# ML estimates for real and hypothetical materials

Formula, Space group, System, Theory, Remark, Defect formation enthalpy with the Fermi energy at midgap [eV]
ZnPuO3, C2/c, "Pu_i, in the growth regime where the defect forms most readily", ML-r2SCAN with HSE06 band edges, further charges may be stable, 2.47
Hg3CdS4, Pmn21, "P_S, in the growth regime where the defect forms most readily", ML-r2SCAN+rVV10 with HSE06 band edges, further charges may be stable, 1.51
MgSn2O5, Cmcm, "Ni_i, in the growth regime where the defect forms most readily", ML-r2SCAN with HSE06 band edges, further charges may be stable, -0.48
sodium selenide, Fm-3m, "H_i, in the growth regime where the defect forms most readily", ML-r2SCAN+rVV10 with HSE06 band edges, further charges may be stable, 1.82